Surrogate-model predictions

* Ag(110) (Fm-3m)/LaCuO3(11-20) (R-3c): ML-r²SCAN+rVV10 ideal work of separation (W_sep) 1.6 J/m²
* LaPb3(110) (Pm-3m)/BaTiO3(110) (P4mm): ML-r²SCAN+rVV10 (remark: this method failed a lab check: work of separation) ideal work of separation (W_sep) 1.28 J/m²
* FePt(100) (P4/mmm)/CuAl2(110) (I4/mcm): ML-r²SCAN+rVV10 ideal work of separation (W_sep) 3.85 J/m²
* P63/m PrBr3(10-10) on R-3 Te4O9(0001): ML-r²SCAN+rVV10 ideal work of separation (W_sep) 0.22 J/m²
* YSi2(11-20) (P6/mmm)/Sr2Sn(100) (Pnma): ML-r²SCAN+rVV10 (remark: this method failed a lab check: work of separation) ideal work of separation (W_sep) 0.89 J/m²
* Th(100) (Fm-3m)/PbO(100) (Pbcm): ML-r²SCAN+rVV10 (remark: this method failed a lab check: work of separation) ideal work of separation (W_sep) 0.91 J/m²
* I4/mmm In(101) on I-42d CuAlTe2(110): ML-r²SCAN+rVV10 (remark: this method failed a lab check: work of separation) ideal work of separation (W_sep) 0.57 J/m²
* Ba(110) coating on rock salt-structured TiC(001): ML-r²SCAN+rVV10 (remark: this method has passed no lab check, and failed one on pairs that react) separation work 1.38 J/m²